Rough figures, taken from calculations and perturbed at random.

For a system consisting of Al for Si in the film (site 11, with 7 Ti and 2 Si as neighbours) at a contact of amorphous Ti0.50(Si,Ge)0.50 on Si0.5Ge0.5, sample 7, the approximate HSE06 + spin-orbit coupling segregation energy from the bulk is -0.29 eV.
As for the Ti–vacancy pair moving on the Sn sublattice in rutile stannic oxide (q=-4), the upper bound on the migration barrier (in all three dimensions) with approximate r2SCAN comes out at about 3.42 eV.
For a C-for-O substitution in o-hafnium dioxide (#29), we find the approximate HSE06 metastable transition level below conduction band (0/-1) to be 3.45 eV.
In this work, the energy relative to the main interface site (in place of Al, in the interior of In0.5Al0.5P) for an interfacial Mg impurity occupying the Al, Ga or In site in the In₀.₅Al₀.₅P-on-In₀.₅Ga₀.₅P(001) heterostructure (at a coverage of 1.55 × 10¹⁴ atoms cm⁻²) at the approximate HSE06 level is 0.19 eV.
Our approximate HSE06 + spin-orbit coupling estimate of the hole barrier from the first layer into the second for a ZnₓCd₁₋ₓS (x = 0.6875)/Ge heterostructure, (110) orientation, at the in-plane lattice constant of GaAs is about -1.80 eV.
For the migration barrier (in all three dimensions) for interstitial Be (Beᵢ) diffusion in bixbyite yttrium(III) oxide (q=+2), the approximate HSE06 value is 2.6 eV.
Note on interstitial Mo (Moᵢ) diffusion in polar orthorhombic hafnium dioxide (q=+2) (remark: If the spin changes on the way, to 2 unpaired electrons, the barrier in r2SCAN could be as low as 2.79 eV; If the spin changes on the way, to 2 unpaired electrons, the barrier in HSE06 could be as low as 2.98 eV): migration barrier (along [1 0 0]) with approximate r2SCAN is 2.7 eV.
For a defect pair of a Ti-for-Ga substitution and a Ga-site vacancy in β-gallia (#12), the metastable transition level below conduction band (-1/-2) expected from approximate HSE06 is about 2.86 eV.
At the approximate r2SCAN level, the transition level above valence band (-1/-2) for a defect pair of an Al-for-Zr substitution and a Ta-for-Hf substitution in monoclinic HfZrO₄ (HZO) (#7, ordered arrangement of the alloy atoms) is about 4.44 eV.
The approximate HSE06 number for the segregation energy (from the interior of In0.5Ga0.5As) of an interfacial Mn impurity occupying the Al, Ga or In site in the In₀.₅Al₀.₅As-on-In₀.₅Ga₀.₅As(001) heterostructure (at a coverage of 1.44 × 10¹⁴ atoms cm⁻²) is -0.05 eV.
With the approximate r2SCAN (VASP, relaxed) functional, the shift of the electron barrier for silicon contacted by amorphous Ti₀.₃₃Si₀.₆₇ (sample 1) with As in place of Si at site 1 of plane 2 (4 neighboring Si atoms) works out to -0.20 eV.
The approximate HSE06 functional places the metastable transition level above valence band (0/-1) for a defect pair of a Ge-for-La substitution and a Ge-for-La substitution in A-type lanthanum(III) oxide at 4.3 eV.
